Predictions of a model fitted to DFT

We ran ML-r2SCAN+rVV10 and r2SCAN on Al3PS3 in Pmn21, orthorhombic and found that its mean polar LO phonon energy is 51.5 meV. When HfMg4N4 in C2/c, monoclinic is calculated with ML-r2SCAN, the mean polar LO phonon energy is 67.0 meV. When FeLiAs2O7 in C2, monoclinic is calculated with ML-r2SCAN, the mean polar LO phonon energy is 61.9 meV. When MoBi6O12 in R-3, rhombohedral is calculated with ML-r2SCAN, the mean polar LO phonon energy is 56.0 meV.